Surrogate-model predictions

hexagonal WN(0001) on a cubic TaN(100) substrate was studied in surrogate r2SCAN+rVV10, where its work of separation equals 5.15 J/m².

orthorhombic ZnGeN₂(100) on a rhombohedral RbTbSe₂(101̄1) substrate was studied in surrogate r2SCAN+rVV10, where its work of separation equals 0.64 J/m².

orthorhombic TcP₃(100) on an orthorhombic Zn₂SnO₄(101) [spinel (111)] substrate was studied in surrogate r2SCAN+rVV10, where its work of separation equals 0.99 J/m².

Within surrogate r2SCAN+rVV10, hexagonal Pt₂Si₃(101̄0) on a cubic ZrIr₃(100) substrate is found to have a work of separation of 4.67 J/m².

tetragonal MnO₂(110) on a cubic NbRuSb(110) substrate was studied in surrogate r2SCAN+rVV10, where its work of separation equals 2.62 J/m².

cubic K(110) on an orthorhombic SrSn(010) substrate was studied in surrogate r2SCAN+rVV10, where its work of separation equals 0.31 J/m².

cubic Mo₃Ge(111) on a tetragonal MgSiAs₂(100) substrate was studied in surrogate r2SCAN+rVV10 (remark: this method failed a lab check: work of separation), where its work of separation equals 3.15 J/m².

hexagonal La(0001) on a cubic SmRh(110) substrate was studied in surrogate r2SCAN+rVV10, where its work of separation equals 2.33 J/m².

tetragonal TaNi₂(001) on a hexagonal NbN(101̄0) substrate was studied in surrogate r2SCAN+rVV10, where its work of separation equals 3.05 J/m².

Within surrogate r2SCAN+rVV10, P4/nmm InBi(001) on Fm-3m InTe(100) is found to have a work of separation of 0.4 J/m².

Within surrogate r2SCAN+rVV10, cubic ScS(100) on an orthorhombic NiSi(001) substrate is found to have a work of separation of 1.76 J/m².

Within surrogate r2SCAN+rVV10, cubic Rh₂P(111) on an orthorhombic CaCl₂(100) substrate (remark: this method failed a lab check: work of separation) is found to have a work of separation of 0.45 J/m².